## hexagonal Sn<sub>2</sub>Ta<sub>6</sub>O<sub>19</sub> (space group P6<sub>3</sub>/mcm)
ML-r²SCAN results
electron mass (in the ab plane): 1.0 m_e